iron rhodium/a-HfO<sub>2</sub> interface / ML-r²SCAN (remark: a learned potential made the glass) / unrelaxed work of separation: 1.9 J/m²
Bi<sub>3</sub>Ba/a-HfO<sub>2</sub> interface, with 4.5 interfacial O atoms per nm² / ML-r²SCAN (remark: a learned potential made the glass) / unrelaxed work of separation: 2.5 J/m²